Estimates for ideal, clean interfaces

compound & method & remark & work of separation [J/m2] \\
\hline
Fd-3m Ge(111) on Pmmm KAuO2(001) & ML-r2SCAN+rVV10 & - & 0.33 \\
film of Nb$_{3}$B$_{2}$(110) [P4/mbm] on HfS$_{2}$(0001) [P-3m1] & ML-r2SCAN+rVV10 & this method failed a lab check: work of separation & 2.13 \\
film of TiSi(110) [Pnma] on LiB$_{3}$O$_{5}$(100) [Pna2$_{1}$] & ML-r2SCAN+rVV10 & this method failed a lab check: work of separation & 1.05 \\
film of AuSn(0001) [P6$_{3}$/mmc] on PbTi$_{3}$O$_{7}$(100) [P2$_{1}$/m] & ML-r2SCAN+rVV10 & this method failed a lab check: work of separation & 0.71 \\